* CdS/In0.625Al0.375P0.5Sb0.5 heterojunction, pseudomorphic on InP(001): ML-HSE06 + SOC (remark: this method failed a lab check) valence band offset of CdS with respect to In0.625Al0.375P0.5Sb0.5 -1.64 eV
* Si1−xGex (x = 0.5)/Si1−xSnx (x = 0.65625) heterojunction, pseudomorphic on Ge(001): ML-HSE06 + SOC (remark: this method failed a lab check) valence band offset of Si0.5Ge0.5 with respect to Si0.34375Sn0.65625 -0.49 eV
* InxGa1−xAs (x = 0.8125)/InxAl1−xAs (x = 0.5) heterojunction, pseudomorphic on InP(001): ML-HSE06 + SOC (remark: this method failed a lab check) valence band offset of In0.8125Ga0.1875As with respect to In0.5Al0.5As 0.36 eV
* In0.5Al0.125Ga0.375As/AlSb heterojunction, pseudomorphic on InP(001): ML-HSE06 + SOC (remark: this method failed a lab check) valence band offset of In0.5Al0.125Ga0.375As with respect to AlSb -0.51 eV
* InAs0.75Sb0.25/Al0.6875Ga0.3125Sb on GaSb(001): ML-HSE06 + SOC (remark: this method failed a lab check) valence band offset of InAs0.75Sb0.25 with respect to Al0.6875Ga0.3125Sb -0.04 eV
* Zn0.25Cd0.75S0.5Se0.5/InxAl1−xAs (x = 0.6875) heterojunction, pseudomorphic on GaSb(001): ML-HSE06 + SOC (remark: this method failed a lab check) valence band offset of Zn0.25Cd0.75S0.5Se0.5 with respect to In0.6875Al0.3125As -0.83 eV
* InAs1−xPx (x = 0.0625)/In0.0625Al0.9375As0.4375Sb0.5625 heterojunction, pseudomorphic on GaSb(001): ML-HSE06 + SOC (remark: this method failed a lab check) valence band offset of InAs0.9375P0.0625 with respect to In0.0625Al0.9375As0.4375Sb0.5625 -0.08 eV
* InAs/In0.25Ga0.75As0.5625Sb0.4375 on InP(001): ML-HSE06 + SOC (remark: this method failed a lab check) valence band offset of InAs with respect to In0.25Ga0.75As0.5625Sb0.4375 -0.28 eV
* InxGa1−xAs (x = 0.625)/ZnSe1−xTex (x = 0.1875) heterojunction, pseudomorphic on GaAs(110): ML-HSE06 + SOC (remark: this method failed a lab check) valence band offset of In0.625Ga0.375As with respect to ZnSe0.8125Te0.1875 0.84 eV
* InxGa1−xAs (x = 0.5)/In0.125Al0.1875Ga0.6875As heterojunction, pseudomorphic on Ge(110): ML-HSE06 + SOC (remark: this method failed a lab check) valence band offset of In0.5Ga0.5As with respect to In0.125Al0.1875Ga0.6875As 0.26 eV
* InAs0.1875P0.8125/Al0.3125Ga0.6875As0.8125P0.1875 on AlAs0.6875Sb0.3125(001): ML-HSE06 + SOC (remark: this method failed a lab check) valence band offset of InAs0.1875P0.8125 with respect to Al0.3125Ga0.6875As0.8125P0.1875 -0.19 eV
* CdxMg1−xSe (x = 0.9375)/GaAs1−xSbx (x = 0.9375) heterojunction, pseudomorphic on InAs(001): ML-HSE06 + SOC (remark: this method failed a lab check) valence band offset of Cd0.9375Mg0.0625Se with respect to GaAs0.0625Sb0.9375 -1.47 eV